{"compound": "CeBaO₃", "space_group": "#12", "system": "neutral Va_O, in the oxygen-rich limit", "method": "ML-r2SCAN", "formation energy [eV]": 4.88}
{"compound": "VCa₄Ge₅Te₃O₂₄", "space_group": "#18", "system": "neutral Va_O, in the oxygen-rich limit", "method": "ML-r2SCAN+U+rVV10", "formation energy [eV]": 1.82}
{"compound": "SnPtPu", "space_group": "#62", "system": "neutral Va_Pt, in the platinum-rich limit", "method": "ML-r2SCAN", "formation energy [eV]": 2.43}
{"compound": "Al6S7", "space_group": "P21/m", "system": "neutral S vacancy, S-rich", "method": "ML-r2SCAN", "formation energy [eV]": 3.10}